Estimates for ideal, clean interfaces

| crystal | functional | remark | result |
|---|---|---|---|
| Ccce AuSn4(010) on P4/mmm CoPt(001) | ML-r²SCAN+rVV10 | - | work per unit area to separate the interface into two free surfaces 3.06 J/m² |
| rhombohedral InF3(11-20)/orthorhombic Ge2ON2(100) junction | ML-r²SCAN+rVV10 | - | work per unit area to separate the interface into two free surfaces 2.39 J/m² |
| orthorhombic Ru2Si(100)/CsCl-type PrCd(100) junction | ML-r²SCAN+rVV10 | - | work per unit area to separate the interface into two free surfaces 4.46 J/m² |
| hexagonal Nb2GaC(0001)/cubic HoTl(100) junction | ML-r²SCAN+rVV10 | - | work per unit area to separate the interface into two free surfaces 3.5 J/m² |
| film of Be(0001) on B-terminated AlB2(0001) (aluminium diboride structure) | ML-r²SCAN+rVV10 | this method has passed no lab check, and failed one on pairs that react | reversible work per unit area to separate the interface into two free surfaces 3.04 J/m² |
| tetragonal Sn(110)/orthorhombic Y3Ge4(001) junction | ML-r²SCAN+rVV10 | - | work per unit area to separate the interface into two free surfaces 1.51 J/m² |
| CuPd(110) on GeO2(0001) (quartz structure) | ML-r²SCAN+rVV10 | this method failed a lab check: a work of adhesion's change between two substrates | reversible work per unit area to separate the interface into two free surfaces 0.56 J/m² |
| cubic Laves phase PrPt2(111)/hexagonal BaNiO3(10-10) junction | ML-r²SCAN+rVV10 | this method failed a lab check: work of separation | work per unit area to separate the interface into two free surfaces 3.4 J/m² |
| orthorhombic RuSb2(110)/α-SrTa2O6(100) junction | ML-r²SCAN+rVV10 | - | work per unit area to separate the interface into two free surfaces 0.58 J/m² |
| La(111) on RuB2(110) (ruthenium diboride structure) | ML-r²SCAN+rVV10 | this method has passed no lab check, and failed one on pairs that react | reversible work per unit area to separate the interface into two free surfaces 3.06 J/m² |
| tetragonal CuGaSe2(103)/zinc-blende BeTe(110) junction | ML-r²SCAN+rVV10 | - | work per unit area to separate the interface into two free surfaces 0.36 J/m² |
| P-421m BaS3(100) on Fm-3m Rb2SnCl6(110) | ML-r²SCAN+rVV10 | - | work per unit area to separate the interface into two free surfaces 0.25 J/m² |